# Surrogate-model predictions for known or invented materials (not calculations)

ML-r2SCAN meta-GGA predicts that AuPt12In8Ti7 [Pmmn, orthorhombic] has an interband ε2 averaged over 800–2500 nm of 38.4.
ML-r2SCAN meta-GGA predicts that GaTi3C [Cmcm, orthorhombic] has an interband ε2 averaged over 800–2500 nm of 19.9.
ML-r2SCAN meta-GGA predicts that GaAg2Sr6 [Fmmm, orthorhombic] has an interband ε2 averaged over 800–2500 nm of 29.4.
ML-r2SCAN meta-GGA predicts that GaZnTm [P-62m, hexagonal] has an interband ε2 averaged over 800–2500 nm of 31.5.
ML-r2SCAN meta-GGA gives ordered Mg0.25Zn0.75 [Imma, orthorhombic] an interband ε2 averaged over 800–2500 nm of 64.7.
ML-r2SCAN meta-GGA predicts that AlCu2MgCa [I-4m2, tetragonal] has an interband ε2 averaged over 800–2500 nm of 34.1.
ML-r2SCAN meta-GGA predicts that AlNi4As [Cmcm, orthorhombic] has an interband ε2 averaged over 800–2500 nm of 47.5.
ML-r2SCAN meta-GGA gives Al5Ge3 [Pmma, orthorhombic] an interband ε2 averaged over 800–2500 nm of 55.2.
ML-r2SCAN meta-GGA gives NbIn2O3 [P6/mmm, hexagonal] an interband ε2 averaged over 800–2500 nm of 11.1.
ML-r2SCAN meta-GGA gives Rh2AgBa2Si [Fmmm, orthorhombic] an interband ε2 averaged over 800–2500 nm of 21.7.
ML-r2SCAN meta-GGA gives Ag5Cu2Au [I4/mmm] an interband ε2 averaged over 800–2500 nm of 10.3.
ML-r2SCAN meta-GGA gives Ti2Nb3Al4 [C2/m] an interband ε2 averaged over 800–2500 nm of 43.6.
ML-r2SCAN meta-GGA gives Pt8Ba2As [Amm2, orthorhombic] an interband ε2 averaged over 800–2500 nm of 40.4.
ML-r2SCAN meta-GGA gives Al3Be5 [P-62m, hexagonal] an interband ε2 averaged over 800–2500 nm of 56.1.
ML-r2SCAN meta-GGA predicts that Ga8Zn3Ni2 [Cmmm, orthorhombic] has an interband ε2 averaged over 800–2500 nm of 53.4.
ML-r2SCAN meta-GGA predicts that Au12Rh15Sn5Zn8La6Sr4 [P-4m2, tetragonal] has an interband ε2 averaged over 800–2500 nm of 36.2.